Estimates for ideal, clean interfaces

[ML-r2SCAN+rVV10] Fm-3m Cs2ZrCl6(110) on Fm-3m CdF2(110): work of separation = 0.31 J/m²
[ML-r2SCAN+rVV10] cubic BAs(111)A/rhombohedral NaTmS2(0001) stack: work of separation = 0.42 J/m²